Approximate values from a learned model for known or invented materials:

With ML-r2SCAN, we obtain for Ni₂Mg₂Sr₃P₄ in No. 76 a phonon free energy at 298 K of -11 meV atom⁻¹.

With ML-r²SCAN and PBEsol+U, we obtain for FeKAs in No. 129 an integrated molar absorption coefficient of the strongest IR band of 161 km/mol.

Calculations on H at an interstitial site in In₃CuP₂Te₂ in No. 115 (in the growth that favours it most) with ML-r²SCAN+rVV10 with HSE06 band edges (remark: further charges may be stable) yield a defect formation energy ΔH_D,q (q = +1, E_F = E_V) of 1.3 eV.

With ML-r2SCAN, we obtain for MnAgTi in No. 129 an ε_2 at 633 nm of 22.

Calculations on Ni₂Hf₂Sb₄B in No. 139 with ML-r2SCAN yield an estimated band gap including spin-orbit coupling of 0.0 eV.

Calculations on Mg₃K₃PAs₂ in No. 67 with ML-HSE06 yield an estimated band gap including spin-orbit coupling of 2.1 eV.

Calculations on Ru₂LaSi₂ (112) in No. 139 with ML-r2SCAN yield a direction-averaged surface stress (tensile positive) of 0.9 N/m.

With ML-r²SCAN+U, we obtain for CoCaK₂F₆ in No. 139 an energy separation to the next conduction band of the same spin of 1.1 eV.

With ML-r2SCAN, we obtain for Cd₂Ti₄Eu₃As₄ in No. 139 an abs(P(E_F)) of 24 %.

Calculations on Al₃RhCa in No. 62 with ML-r2SCAN yield a minimum unscreened plasma frequency of 2.6 eV.

Calculations on Co₂Y₅O₁₂ in No. 1 with ML-r²SCAN+U yield a Curie–Weiss temperature of 3 K.

With ML-r²SCAN+rVV10, we obtain for amorphous C62H17Si11O10 at 2.362 g/cm³ (remark: a learned potential made the glass) an average bond length of 1.57 Å.